Properties predicted by machine learning for known or invented materials

Formula; Symmetry; System; Functional; Remark; Transition level below conduction band (0/-1) [eV]
triclinic Li8La12Si11O44; #1; Si_i; ML-HSE06; further charges may be stable; 1.32